Machine-learning estimates, not calculations

We ran ML-r²SCAN+rVV10 on P4/mmm FeNi(101) on Fm-3m KCl(100) (remark: this method failed a lab check: work of separation) and found that its work of separation is 0.47 J m⁻². We ran ML-r²SCAN+rVV10 on the TiTc (100) [Pm-3m]/PrCd (100) [Pm-3m] interface and found that its work of separation is 3.69 J m⁻². When P21/c MoO2(10-1) on Fd-3m ScNi2(111) is calculated with ML-r²SCAN+rVV10, the work of separation is 3.12 J m⁻². We ran ML-r²SCAN+rVV10 on P42/nmc ZrO2(001) on Fd-3m Lu2Ti2O7(100) and found that its work of separation is 2.13 J m⁻². We ran ML-r²SCAN+rVV10 on the V$_3$Si (110) [Pm-3n]/Fe$_3$Al (110) [Fm-3m] interface and found that its work of separation is 4.35 J m⁻². When the Pd$_2$Si (10-10) [P-62m]/Hf$_2$Si (101) [I4/mcm] interface is calculated with ML-r²SCAN+rVV10, the work of separation is 3.88 J m⁻². When I4/mcm Mo5Si3(110) on Pa-3 MgTe2(100) is calculated with ML-r²SCAN+rVV10 (remark: this method failed a lab check: work of separation), the work of separation is 2.11 J m⁻². When the GaAs (100) [F-43m]/Si$_3$Ge (210) [P-4m2] [diamond structure (310)] interface is calculated with ML-r²SCAN+rVV10, the work of separation is 1.95 J m⁻². We ran ML-r²SCAN+rVV10 on P-3m1 SiTe2(0001) on P63mc MoN(11-20) and found that its work of separation is 1.62 J m⁻². We ran ML-r²SCAN+rVV10 on P63/mmc Ti(0001) on Fd-3m LuIr2(100) and found that its work of separation is 4.99 J m⁻². We ran ML-r²SCAN+rVV10 on the GaF$_3$ (11-20) [R-3c]/SrCl$_2$ (111) [Fm-3m] interface and found that its work of separation is 0.51 J m⁻². When the Nb$_3$B$_4$ (001) [Immm]/SiC (110) [F-43m] interface is calculated with ML-r²SCAN+rVV10 (remark: this method failed a lab check: work of separation), the work of separation is 4.34 J m⁻². When the FePt (001) [P4/mmm]/FeAs$_2$ (101) [Pnnm] interface is calculated with ML-r²SCAN+rVV10 (remark: this method failed a lab check: work of separation), the work of separation is 3.29 J m⁻². We ran ML-r²SCAN+rVV10 on the ErMg (110) [Pm-3m]/CaWO$_4$ (001) [I4$_1$/a] interface (remark: this method failed a lab check: work of separation) and found that its work of separation is 1.51 J m⁻². We ran ML-r²SCAN+rVV10 on the TiC (100) [Fm-3m]/Ag$_3$Sn (001) [Pmmn] interface and found that its work of separation is 1.6 J m⁻². When the Zn (0001) [P6$_3$/mmc]/Ni$_3$C (10-14) [R-3c] interface is calculated with ML-r²SCAN+rVV10, the work of separation is 3.67 J m⁻². When the Ti$_2$GaN (0001) [P6$_3$/mmc]/Ba$_4$Ta$_2$O$_9$ (0001) [P6$_3$/m] interface is calculated with ML-r²SCAN+rVV10 (remark: this method failed a lab check: work of separation), the work of separation is 0.49 J m⁻². When P4/mmm FePt(101) on Pm-3m TbMg(110) is calculated with ML-r²SCAN+rVV10, the work of separation is 3.18 J m⁻². We ran ML-r²SCAN+rVV10 on the Nb$_3$B$_4$ (001) [Immm]/CdTe (100) [F-43m] interface (remark: this method failed a lab check: work of separation) and found that its work of separation is 2.09 J m⁻². We ran ML-r²SCAN+rVV10 on Cu(001) on Al-ended Ta2AlC(0001) (211 MAX structure) (remark: this method has passed no lab check, and failed one on pairs that react) and found that its work of separation is 3.57 J m⁻². When Pnma NdRhO3(100) on R3c BiFeO3(11-20) is calculated with ML-r²SCAN+rVV10, the work of separation is 2.99 J m⁻². We ran ML-r²SCAN+rVV10 on the Te (10-10) [P3$_1$21]/CaH$_2$ (011) [Pnma] interface and found that its work of separation is 0.45 J m⁻². We ran ML-r²SCAN+rVV10 on the NdOCl (001) [P4/nmm]/RbLuS$_2$ (10-11) [R-3m] interface and found that its work of separation is 0.26 J m⁻². When the SrTiO$_3$ (100) [Pm-3m]/Nd$_2$O$_2$Se (01-11) [P-3m1] interface is calculated with ML-r²SCAN+rVV10, the work of separation is 1.55 J m⁻².